Surrogate-model predictions.

Within ML-r2SCAN, cubic Al<sub>5</sub>Sc<sub>3</sub>O<sub>12</sub> [Ia-3d, no. 230] is found to have a density of 3.81 g/cm3.
Within ML-r2SCANh, NaZnMoO4(OH) [Pnma] is found to have a density of 4.03 g/cm3.
MgNi9Rh2 [P4/mbm] was studied in ML-r2SCAN, where its density equals 9.02 g/cm3.
Within ML-r2SCAN, orthorhombic Zr<sub>2</sub>FeBaN<sub>4</sub> [Cmcm, no. 63] is found to have a density of 6.48 g/cm3.
Ca2Ni7InP3 [I-4m2] was studied in ML-r2SCAN, where its density equals 6.28 g/cm3.
tetragonal NiIr<sub>2</sub> [I4/mmm, no. 139] was studied in ML-PBEsol, where its density equals 18.9 g/cm3.
cubic Au<sub>4</sub>CaSr<sub>3</sub> [Im-3m, no. 229] was studied in ML-r2SCAN, where its density equals 8.61 g/cm3.
triclinic Si<sub>17</sub>H<sub>14</sub>NOP [P-1, no. 2] was studied in ML-r2SCAN+rVV10, where its density equals 1.63 g/cm3.